Ba2CaPdCr2F14 (P21/c) by ML-r2SCAN+U -> estimated dE_g/d ln V 0.3 eV
Er2PbS4 (Pnma) by ML-DFT-r2SCAN (remark: 4f levels left out) -> estimated dE_g/d ln V 2.7 eV
Au2SrO4 (I41/a) by ML-DFT-r2SCAN -> estimated dE_g/d ln V -1.7 eV
InGe2TaO8 (I-4m2) by ML-DFT-r2SCAN -> estimated dE_g/d ln V -8.9 eV
BiVO8Se2 (Aem2) by ML-DFT-r2SCAN -> estimated dE_g/d ln V 2.4 eV
CaRhVAs4O14 (P1) by ML-r2SCAN+U -> estimated dE_g/d ln V -0.3 eV
C7H7Tc2O8Pr (P-1) by ML-r2SCAN+rVV10 (remark: 4f levels left out) -> estimated dE_g/d ln V 1.0 eV
NH5CoO4P (Pnma) by ML-r2SCAN+rVV10 -> estimated dE_g/d ln V 0.4 eV
RhO2H (P21/c) by ML-r2SCAN+U -> estimated dE_g/d ln V -2.2 eV
SnGa4Sb2S (I-42m) by ML-r2SCAN+rVV10 -> estimated dE_g/d ln V -4.7 eV
ReMnBe2O6 (I4mm) by ML-r2SCAN+U -> estimated dE_g/d ln V 2.2 eV
Li(H2TeO3)(HTeO3) (Pc) by ML-DFT-r2SCAN -> estimated dE_g/d ln V 0.5 eV